Output of a DFT surrogate for materials that may not exist (not first-principles results).

With ML-r2SCAN, we obtain for AcAt2 (I4/mmm) a r2SCAN gap without the coupling of 0.5 eV. Calculations on Bi4CaO7 (C2/m) with ML-r2SCAN yield a r2SCAN gap without the coupling of 2.3 eV. Calculations on rhombohedral CdLi₂Rb₂Sb₂ (R3̄m, #166) with ML-r2SCAN yield a r2SCAN gap without the coupling of 1.1 eV. With ML-r2SCAN, we obtain for monoclinic Zn₂Be₄C₃I₆N₆ (C2, #5) a r2SCAN gap without the coupling of 3.3 eV.